Properties predicted by machine learning for real and hypothetical materials (not calculations)

1. orthorhombic YAgAs2 (space group Pnma): ML-DFT-r2SCAN estimated band-gap energy 0.00 eV
2. amorphous Co80Nb20 oxide: ML-r2SCAN with HSE06's shift (remark: a learned potential made the glass; this method failed a lab check) estimated Tauc bandgap Eg 3.84 eV
3. Sm14HoZn5In21Fe7 (space group P3m1): ML-DFT-r2SCAN ωp 1.52 eV
4. MoPt2Si3 on AlGaAs2(001): ML-r2SCAN with HSE06 band edges (remark: this method failed a lab check) electron Schottky barrier 1.02 eV
5. monoclinic PtSeS (space group C2/m): ML-r2SCAN and r2SCAN+rVV10 ion-clamped dielectric constant 13.2
6. GaAs1−xSbx (x = 0.1875)–InxAl1−xP (x = 0.75) heterointerface, strained to GaAs0.3125P0.6875 (001): ML-HSE06 with spin–orbit coupling (remark: this method failed a lab check) CBO (In0.75Al0.25P − GaAs0.8125Sb0.1875) -0.03 eV
7. HgInGaO4 (space group Imma): ML-DFT-r2SCAN effective mass of electrons 0.162 m₀
8. monoclinic Ti5Ru10Mg2Si3 (space group C2/m): ML-r2SCAN+rVV10 bulk modulus 233 GPa
9. monolayer ZrNCl on TaS2: ML-r2SCAN+rVV10 unrelaxed W_sep 0.24 J m⁻²
10. (100)-oriented monoclinic Pr(SO4)Cl surface (space group P21/c), from the bulk band edges: ML-DFT-r2SCAN (remark: 4f levels left out) valence band maximum below the vacuum level 8.78 eV
11. orthorhombic yttrium chromate(VI) (Y2Cr3O12) (space group Fddd), (010) slab: ML-RPBE Ead of N using RPBE 2.67 eV
12. Mg0.29Ta0.27Si0.26Al0.18O1.755 glass: an ML model of a learned potential dens. 4.39 g cm⁻³
13. monolayer PtSe2 on As(0001): ML-r2SCAN+rVV10 with HSE06 band edges (remark: this method failed a lab check) electron Schottky barrier 0.42 eV
14. trigonal V10Ge7 (space group P-31m), neutral Vac_V, V-rich conditions: ML-DFT-r2SCAN defect formation enthalpy ΔHf 1.28 eV
15. Ca2SnGeN4 (space group Pc), temperature: 300: ML-DFT-r2SCAN isotopically pure average lattice thermal conductivity at 300 K (r2SCAN, BTE) 12.8 W/m·K
16. In0.5625Al0.4375As0.9375P0.0625–InxGa1−xAs (x = 0.625) heterointerface, strained to InP (001): ML-HSE06 with spin–orbit coupling (remark: this method failed a lab check) CBO (In0.625Ga0.375As − In0.5625Al0.4375As0.9375P0.0625) -0.53 eV